{"compound": "Co7Fe21Nb16Zr8", "space_group": "P-3", "method": "ML-r2SCAN meta-GGA", "universal elastic anisotropy (A_U)": 0.173}
{"compound": "La2VCo3SiPt4Au3", "space_group": "P-6m2", "method": "ML-r2SCAN meta-GGA", "universal elastic anisotropy (A_U)": 0.31}
{"compound": "Sr4Al6O12S", "space_group": "I-43m", "method": "ML-r2SCAN meta-GGA", "universal elastic anisotropy (A_U)": 0.38}
{"compound": "AlSm3C", "space_group": "Pm-3m", "method": "ML-r2SCAN meta-GGA", "universal elastic anisotropy (A_U)": 0.032}
{"compound": "Zn23Zr6", "space_group": "Fm-3m", "method": "ML-r2SCAN meta-GGA", "universal elastic anisotropy (A_U)": 0.39}
{"compound": "CuWSi2", "space_group": "P21/m", "method": "ML-r2SCAN meta-GGA", "universal elastic anisotropy (A_U)": 0.56}
{"compound": "LaF3", "space_group": "Pmmn", "method": "ML-r2SCAN meta-GGA", "universal elastic anisotropy (A_U)": 1.40}
{"compound": "CaCo3", "space_group": "Pmmn", "method": "ML-r2SCAN meta-GGA", "universal elastic anisotropy (A_U)": 1.70}
{"compound": "La2NiSi2", "space_group": "C2/m", "method": "ML-r2SCAN meta-GGA", "universal elastic anisotropy (A_U)": 0.44}
{"compound": "CaTe2GeSe4", "space_group": "I-42m", "method": "ML-r2SCAN meta-GGA", "universal elastic anisotropy (A_U)": 4.8}
{"compound": "BeO2H2", "space_group": "R3", "method": "ML-r2SCAN+U+rVV10", "universal elastic anisotropy (A_U)": 1.77}
{"compound": "WTaZr", "space_group": "Imma", "method": "ML-r2SCAN meta-GGA", "universal elastic anisotropy (A_U)": 0.096}